Estimated by a model fitted to DFT

According to estimated HSE, the (Se_O + Mg_Hf) complex in monoclinic HfO2 (remark: shallow levels aren't counted) has a transition level above valence band (+4/+2) of 1.25 eV.